formula  symmetry  theory  ρ [g/cm^3]
La2HgTe4  C2/m  ML-r2SCAN+rVV10  6.34